# Properties predicted by machine learning for real and hypothetical materials

ML-r2SCAN run on PdAu10Ba (Pmmm) finished: imaginary part of the dielectric function at 633 nm = 15.1
ML-r2SCAN run on Fe3Pt (Pm-3m) finished: imaginary part of the dielectric function at 633 nm = 22.1